A fitted model's guesses for possibly hypothetical materials (not first-principles results)

With an ML model of a dielectric-dependent hybrid + SOC, we obtain for the NaTaO3–Ba0.5Ca0.5Sn0.75Ti0.25O3 heterointerface on a (001) KTaO3 substrate (remark: this method failed a lab check) a valence band discontinuity ΔEv (positive if higher in NaTaO3) of 0.29 eV.